## (012)-oriented FeAuSb$_{4}$ surface (space group P2/m)
ML-DFT-r2SCAN results
workfunction: 4.57 eV